K0.5Na0.5TaO3/SrZr0.75Hf0.25O3 heterojunction on SrHf0.25Ti0.75O3(001) by an ML model of a dielectric-dependent hybrid with spin–orbit coupling (remark: this method failed a lab check) → hole barrier from the first layer into the second 0.23 eV
Cu2MgInS4 in I-42m by ML-DFT-HSE06 → estimated band gap 0.00 eV